Estimated by a model fitted to DFT

ML-r2SCAN+rVV10 run on film of hexagonal TaSi₂(0001) on α-BiNbO₄(010) (remark: this method failed a lab check: work of separation) finished: work of separation = 1.08 J/m²
ML-r2SCAN+rVV10 run on film of hexagonal Pt₂Si₃(101̄0) on tetragonal LaCuOSe(102) (remark: this method failed a lab check: work of separation) finished: work of separation = 1.37 J/m²
ML-r2SCAN+rVV10 run on Fd-3m LaRu2(100) on Pnma Ba3GeO(010) (remark: this method failed a lab check: work of separation) finished: work of separation = 1.37 J/m²
ML-r2SCAN+rVV10 run on film of cubic YB₆(111) on orthorhombic FeP₂(001) (remark: this method failed a lab check: work of separation) finished: work of separation = 2.45 J/m²
ML-r2SCAN+rVV10 run on Fm-3m Al(110) on P4/nmm LaOF(101) (remark: this method failed a lab check: work of separation) finished: work of separation = 1.04 J/m²
ML-r2SCAN+rVV10 run on film of hexagonal BN(0001) on trigonal MgBe₂N₂(0001) finished: work of separation = 0.29 J/m²
ML-r2SCAN+rVV10 run on I4/mcm Hf2Si(101) on Cmcm ScGe(111) finished: work of separation = 3.44 J/m²
ML-r2SCAN+rVV10 run on film of α-V₂C(110) on hexagonal AlB₂(101̄1) finished: work of separation = 4.44 J/m²
ML-r2SCAN+rVV10 run on film of cubic ScAl₃(100) on cubic LaPt₂(111) finished: work of separation = 2.93 J/m²
ML-r2SCAN+rVV10 run on film of cubic HoTl(100) on hexagonal Nb₂AlC(0001) finished: work of separation = 3.51 J/m²
ML-r2SCAN+rVV10 run on film of cubic Cu₃NbSe₄(100) on cubic LiBr(110) finished: work of separation = 0.5 J/m²
ML-r2SCAN+rVV10 run on film of tetragonal WSi₂(110) on orthorhombic Ag₃Sn(100) finished: work of separation = 2.14 J/m²